formula, symmetry, theory, remark, result
ZrZnGa2 intermetallic, Cmcm, ML-DFT (r2SCAN), -, plasma energy 4.1 eV
Mg6Ga2Al, Im-3m, ML-DFT (r2SCAN), -, heat of formation 0.0 eV per atom
amorphous Al0.8Pd0.2O0.64N0.64 on GaN, -, ML-r2SCAN with hybrid band edges, a learned potential made the glass; this method failed a lab check, conduction-band offset ΔEc (barrier for electrons) 0.8 eV
amorphous Sb57Al43 oxide, -, an ML model of a learned potential, -, dens. 4.1 g cm⁻³
Al80Si20 metallic glass (at.%), -, ML-r2SCAN+rVV10, a learned potential made the glass, dens. 3.5 g cm⁻³
cubic SrF2(111) on a monoclinic Zn3Mo2O9(001) substrate, -, ML-r2SCAN+rVV10 with HSE06 band edges, -, valence band offset Ev(SrF2) − Ev(Zn3Mo2O9) -2.4 eV
"a-P21C51N7H21 (at.%, mass density 2.757 g cm⁻³)", -, ML-r2SCAN+rVV10, a learned potential made the glass, formation energy E_f 0.2 eV per atom
barium lanthanum rhodium oxide BaLaRhO6, P-31c, ML-DFT (r2SCAN), -, G-modulus 26 GPa